Neural-network predictions (not simulated directly).

At the ML-r2SCAN+rVV10 level, Pt(111) bonded to N-terminated tungsten carbide-type TaN(0001) (remark: this method failed a lab check) shows a work of separation of 2.61 J/m².